Surrogate-model predictions for real and hypothetical materials (not simulated directly).

ML-r²SCAN run on (010) SnTa2AsO7F surface [P2_1] finished: surface energy σ = 0.5 J m⁻²
ML-HSE06 with spin–orbit coupling run on In0.625Ga0.375As0.5625P0.4375/GaAs1−xSbx (x = 0.25) heterojunction, coherently strained to (001)-oriented AlP (remark: this method failed a lab check) finished: barrier height for electrons going from In0.625Ga0.375As0.5625P0.4375 to GaAs0.75Sb0.25 = 0.3 eV
ML-r²SCAN run on HfGe2 [Cmcm], neutral vacancy on the Ge sublattice (V_{Ge}), at the Ge-rich extreme finished: ΔEf = 0.6 eV
ML-r²SCAN run on (01-18) Lu2Zr2BeGe5Sb4 surface [R-3m] finished: work function = 4.3 eV
ML-r²SCAN run on CrSr3Te6 [R-3] finished: Drude plasma energy ħΩ_p = 1.4 eV
ML-r²SCAN run on amorphous SiO2/HfO2 with an oxide layer of 50% Lu and 50% Na (remark: a learned potential made the glass; this method failed a lab check; the HfO2 is largely crystalline) finished: threshold voltage shift ΔVth = -1.02 V
ML-r²SCAN run on ordered Ba0.75Ca0.25Ga [Amm2] finished: Drude plasma energy ħΩ_p = 2.2 eV
ML-r²SCAN+rVV10 with HSE06 band edges run on SrHfO3 (001)/GdScO3 (001) heterostructure (remark: 4f levels left out) finished: barrier height for holes going from SrHfO3 to GdScO3 = -0.5 eV
ML-r²SCAN+U, with HSE06's ε∞ run on orthorhombic perovskite ScCrO3 finished: static εr = 20
ML-r²SCAN+rVV10 run on a-Cr46H54 (density 3.318 g/cm³) (remark: a learned potential made the glass) finished: modulus of elasticity = 424 GPa
ML-r²SCAN+rVV10 with HSE06 band edges run on Tl (0001)–LiTaO3 (11−20) (lithium niobate structure) interface finished: electron barrier height = 0.9 eV
ML-r²SCAN run on Cu3RbSe4 [I-42m] finished: bulk resistivity at room temperature = 64 micro-ohm cm
ML-r²SCAN run on Cu4TeS2 [P1] finished: shear modulus μ = 22 GPa
ML-r²SCAN run on a-Nb10P16N74 (remark: a learned potential made the glass; the modulus is about 15% above a fully relaxed glass's) finished: modulus of elasticity = 84 GPa
ML-r²SCAN with HSE06's shift run on amorphous Zr49Ta26Nb20Zn5 oxide (remark: a learned potential made the glass; this method failed a lab check) finished: estimated Tauc bandgap Eg = 4.5 eV
ML-r²SCAN with HSE06 band edges run on SrSeF6 [Fm-3m], As on the Se site (As_{Se}) (remark: further charges may be stable) finished: charge-state transition level (0/-1) referenced to the VBM = 3.2 eV
ML-r²SCAN run on ErCuTe2O8 [P2/c], neutral vacancy on the O sublattice (V_{O}), at the O-rich extreme finished: ΔEf = 1.4 eV
ML-r²SCAN run on La4Rh3/AlGaN2 (10-10) contact finished: specific interfacial energy = 0.2 J m⁻²
ML-r²SCAN+rVV10 run on (Cl3O)Sc(Cl5O2)F5·2H2O [Pc] finished: hole effective mass mh* = 10 m_e
ML-r²SCAN run on NaBe4N3 [Cmcm] finished: formation enthalpy = -1.0 eV/atom
ML-r²SCAN and r²SCAN+rVV10 run on TmAgAsPSe6 [P-1] finished: static εr = 12
ML-HSE06 with spin–orbit coupling run on Al0.125Ga0.875P/GaAs on GaP(001) (remark: this method failed a lab check) finished: barrier height for holes going from Al0.125Ga0.875P to GaAs = -0.8 eV
ML-r²SCAN run on Zn [Fm-3m], dilute Mg solute finished: E_sol relative to the pure solute element = 0.0 eV
ML-r²SCAN+rVV10 run on MoSe2 monolayer in contact with TaSe2 finished: unrelaxed work of separation W_sep = 0.3 J m⁻²